Machine-learning estimates, not calculations

Zr(10-11)/KLaTe2(01-12) / surrogate r2SCAN+rVV10 (remark: this method failed a lab check: work of separation) / work of separation: 1.3 J/m²
Immm Nb3B4(001) on P63/mmc NiAs(10-11) / surrogate r2SCAN+rVV10 / work of separation: 4.2 J/m²
Rb2O(111)/GaAs(111)A / surrogate r2SCAN+rVV10 / work of separation: 0.5 J/m²
tetragonal MoO2(100)/Li2AgSb(100) / surrogate r2SCAN+rVV10 (remark: this method failed a lab check: work of separation) / work of separation: 1.2 J/m²
ZrSi(111)/MoO3(100) / surrogate r2SCAN+rVV10 (remark: this method failed a lab check: work of separation) / work of separation: 2.1 J/m²
Fm-3m Co2MnSn(110) on Pa-3 PdAs2(110) / surrogate r2SCAN+rVV10 / work of separation: 2.7 J/m²
Dy(10-10)/BaMg2Sb2(10-11) / surrogate r2SCAN+rVV10 (remark: this method failed a lab check: work of separation) / work of separation: 1.2 J/m²
HfC(100)/TlInSe2(100) / surrogate r2SCAN+rVV10 (remark: this method failed a lab check: work of separation) / work of separation: 0.6 J/m²
Y2BiO2(103)/Mo2N(100) / surrogate r2SCAN+rVV10 / work of separation: 1.9 J/m²
body-centered cubic W(110)/CaMoO4(101) / surrogate r2SCAN+rVV10 (remark: this method failed a lab check: work of separation) / work of separation: 1.1 J/m²
LiPd(10-10)/hexagonal Co(10-11) / surrogate r2SCAN+rVV10 / work of separation: 3.3 J/m²
Rb2S(110)/SiS2(010) / surrogate r2SCAN+rVV10 / work of separation: 0.3 J/m²
W2C(101)/TiB(001) / surrogate r2SCAN+rVV10 / work of separation: 5.3 J/m²
Sr(111) on TaN-ended TaN(0001) (ε-TaN structure) / surrogate r2SCAN+rVV10 (remark: this method has passed no lab check, and failed one on pairs that react) / work of separation: 2.8 J/m²
P63/mcm Y5Si3(10-10) on Fm-3m ZrN(100) / surrogate r2SCAN+rVV10 / work of separation: 1.8 J/m²
FeSn(10-10)/ThIr5(11-21) / surrogate r2SCAN+rVV10 / work of separation: 3.8 J/m²
Os(10-10)/CaBr2(110) / surrogate r2SCAN+rVV10 (remark: this method failed a lab check: work of separation) / work of separation: 0.5 J/m²
Hf2Ge(112)/Pd(111) / surrogate r2SCAN+rVV10 / work of separation: 4.7 J/m²
Pm-3m SrHg(111) on Pm-3m YPt3(100) / surrogate r2SCAN+rVV10 / work of separation: 2.8 J/m²
Ti5Si4(101)/Ti5Se4(110) / surrogate r2SCAN+rVV10 / work of separation: 1.6 J/m²
Ca3Ti2O7(100)/InGaP2(100) [zincblende (110)] / surrogate r2SCAN+rVV10 / work of separation: 0.8 J/m²
Pnnm Ti2Se(100) on Pnma PdGe(111) / surrogate r2SCAN+rVV10 / work of separation: 2.8 J/m²
Pb(001)/polar orthorhombic hafnia-type ZrO2(210) / surrogate r2SCAN+rVV10 (remark: this method failed a lab check: a work of adhesion's change between two substrates) / work of separation: 0.5 J/m²
MgTe2(100)/Rb2CaH4(001) / surrogate r2SCAN+rVV10 / work of separation: 0.2 J/m²
R32 Ni3S2(10-11) on Fm-3m Co2MnAl(110) / surrogate r2SCAN+rVV10 / work of separation: 2.4 J/m²
WSi2(110)/Au(111) / surrogate r2SCAN+rVV10 / work of separation: 2.5 J/m²
Pm-3m Sc3InN(110) on P42/mnm ZnF2(110) / surrogate r2SCAN+rVV10 (remark: this method failed a lab check: work of separation) / work of separation: 2.3 J/m²
R-3m CaCN2(11-20) on P-3m1 HfSe2(0001) / surrogate r2SCAN+rVV10 / work of separation: 0.4 J/m²
TaSi2(10-10)/Si(110) / surrogate r2SCAN+rVV10 (remark: this method failed a lab check: work of separation) / work of separation: 2.9 J/m²
HoTl(111)/WB(001) / surrogate r2SCAN+rVV10 / work of separation: 2.7 J/m²
LaMg(100)/V6Si5(010) / surrogate r2SCAN+rVV10 / work of separation: 2.7 J/m²
Ru5Si3(110)/trigonal Si3N4(10-10) / surrogate r2SCAN+rVV10 (remark: this method failed a lab check: work of separation) / work of separation: 2.4 J/m²